crystal & functional & remark & work per unit area to separate the interface into two free surfaces [J/m²] \\
\hline
P-1 CaGe2O5(10-1) on P4mm PbTiO3(100) & ML-r2SCAN+rVV10 & this method failed a lab check & 1.54 \\
Dy$_{2}$O$_{3}$ (110)/Gd$_{2}$BiO$_{2}$ (103) stack & ML-r2SCAN+rVV10 & this method failed a lab check & 1.38 \\
Pnma MoO3(100) on F-43m SiGe(110) & ML-r2SCAN+rVV10 & this method failed a lab check & 1.33 \\
LaSn$_{3}$ (100)/GeSe (100) stack & ML-r2SCAN+rVV10 & this method failed a lab check & 0.85 \\
SrBi$_{2}$O$_{4}$ (100)/Nb$_{3}$Al$_{2}$C (100) stack & ML-r2SCAN+rVV10 & this method failed a lab check & 1.66 \\
PbClF (001)/V$_{2}$Se$_{9}$ (110) stack & ML-r2SCAN+rVV10 & this method failed a lab check & 0.20 \\
In (001)/ZnSnP$_{2}$ (100) stack & ML-r2SCAN+rVV10 & this method failed a lab check & 1.00 \\
c-BN (110)/ScAlO$_{3}$ (100) stack & ML-r2SCAN+rVV10 & this method failed a lab check & 1.81 \\